ML-HSEsol gives In3AlSb4 (I-42m) a static k value of 14.3. an ML model of a learned potential predicts that amorphous Ge₀.₀₃As₀.₁₃Te₀.₁₆S₀.₆₈ has a ρ_mass of 3.13 g cm⁻³. ML-r2SCAN+rVV10 with HSE06 band edges gives the Na vacancy in Na₂CaThSe₄ (P2/m, #10) (under the most favorable growth conditions for the defect) (remark: further charges may be stable) an E_form (EF at midgap) of 0.37 eV. ML-DD-RSH-CAM predicts that the F vacancy in YOF (P4/nmm, #129) (remark: further charges may be stable) has a transition level ε(+/0) measured from the VBM of 5.97 eV. ML-r²SCAN predicts that the hafnium silicate/iron monoantimonide interface (remark: a learned potential made the glass) has a rigid work of separation of 0.11 J/m^2. ML-r²SCAN predicts that La₃ZnN₃ (P4/mmm, #123) has a plasma energy ħω_p of 3.21 eV. ML-r²SCAN gives InZrSeS (R3m, #160) an average linear thermal expansion coefficient at 300 K of 19.3 ppm/K. ML-HSE gives V₅SbO₁₅ (P3̄1m, #162) an ε∞ of 4.79. ML-r²SCAN gives La₄AgAl₁₂(100) (Im3̄m, #229) a surface energy γ of 1.13 J/m^2. ML-HSE06 + SOC predicts that the junction between In₀.₀₆₂₅Al₀.₄₃₇₅Ga₀.₅Sb and In₀.₉₃₇₅Ga₀.₀₆₂₅P₀.₃₁₂₅Sb₀.₆₈₇₅, coherently strained to (001)-oriented GaSb (remark: this method failed a lab check) has a valence-band edge of In₀.₀₆₂₅Al₀.₄₃₇₅Ga₀.₅Sb above that of In₀.₉₃₇₅Ga₀.₀₆₂₅P₀.₃₁₂₅Sb₀.₆₈₇₅ of -0.11 eV. ML-r2SCAN+rVV10 predicts that amorphous Zr56Si38Co6 oxide (remark: a learned potential made the glass) has a modulus of elasticity in tension of 101 GPa. ML-HSE06 + SOC gives the junction between Mg₀.₆₈₇₅Hg₀.₃₁₂₅S and Al₀.₄₃₇₅In₀.₅₆₂₅As, coherently strained to (110)-oriented GaAs (remark: this method failed a lab check) a conduction-band edge of In₀.₅₆₂₅Al₀.₄₃₇₅As above that of Hg₀.₃₁₂₅Mg₀.₆₈₇₅S of 0.31 eV.